Estimated by a model fitted to DFT

1. BN (space group F4̄3m), P incorporated on the N sublattice neighboring C incorporated on the N sublattice (P_N–C_N): ML-estimated HSE06 E_bind (neutral defects, positive = bound) 0.43 eV
2. InGaZnO4 (space group P2/m), F on O's site next to Lu on Zn's site, an ordered alloy: ML-HSE06 E_bind (neutral defects, positive = bound) -0.3 eV
3. 4H-SiC, N interstitial neighboring Ca incorporated on the Si sublattice (Nᵢ–Ca_Si): ML-estimated HSE06 E_bind (Ca_Si (q = +1) + Nᵢ (q = +1) ⇌ (Ca_Si–Nᵢ) (q = +2), positive = bound) 1.39 eV
4. Ga2O3 (space group C2/m), H migration by the interstitial mechanism, β-phase, charge -1: ML-estimated HSE06 migration barrier 0.7 eV